Estimates, from a fitted model

Columns: ML-estimated atomic volume [Å³ per atom]; ML-estimated melting point [kelvin]; ML-estimated hardness [GPa]; ML-estimated formation enthalpy [eV/atom]
SbSeCl is 26.8 660 0.71 -0.56
Rb3Sc2Cl9 is 28.4 970 0.91 -2.41
GaH7C2SCl4 is 15.68 330 0.83 -0.49
CeAgSe2 is 25.0 1600 1.43 -1.46
tetragonal HgBa2CuO3.92S0.15 (P4/mmm, no. 123) is 18.98 1400 2.96 -1.93
orthorhombic HgH7CO5F3 (Pnma, no. 62) is 10.04 400 0.86 -1.18
trigonal HfFeF6 (P-31c, no. 163) is 16.14 1200 3.51 -3.40
ZnF10C4S2Cl2 is 15.89 340 1.44 -1.45
CsC6Cl4OF is 18.74 550 1.58 -0.55
CuSi2H8I2N4O2 (P21/c) is 13.65 700 2.41 -0.89
Sn8H7BrO2 is 19.35 530 1.54 -0.32
NdAl3B4Rh6O21 is 9.63 1600 17.0 -2.18
SrLiBi2P3O12 is 13.06 1300 4.78 -2.37
H6I4O2STe is 21.2 440 0.91 -0.46
LaCu2As2 (P-3m1) is 18.97 1500 3.20 -0.73
K3Fe4P2O8F9 is 13.84 1000 3.64 -2.54
Te3Tl is 32.9 680 0.63 -0.12
SrLuB3O7 is 10.54 1700 9.2 -3.17
SnZr0.8Ti0.2Se3 is 25.5 1200 1.40 -1.03
Pr3H7TeRh2 is 13.64 1400 4.12 -0.77
barium zinc pyrovanadate is 14.03 1200 4.49 -2.55
GaB5H11NCl3 (P-1) is 12.34 360 1.17 -0.41
EuSeClO3 is 16.74 1000 3.35 -2.16
Cs2Nb6ReCl15O3 is 23.1 940 3.25 -1.83